Calculated results with some random noise added

compound  case  theory  result
wurtzite GaN  Cd on Ga's site next to Cd on Ga's site  approximate HSE06  (+1/0) level measured from the valence band maximum -0.03 eV
monoclinic HfO2  C on O's site next to Y on Hf's site  approximate HSE06  binding energy (positive if they attract) (C_O(-2) + Y_Hf(-1) → C_O–Y_Hf(-3)) -0.46 eV